Approximate values from a learned model (not first-principles results)

AuPb2/AlGaAs2(110) metal-semiconductor junction
functional: ML-r2SCAN with HSE06 band edges
remark: this method failed a lab check
electron Schottky barrier: 1.10 eV

triclinic Ca4InIr(1 1 -1) slab (P-1, #2)
functional: ML-r2SCAN meta-GGA
E_surf: 0.64 J m⁻²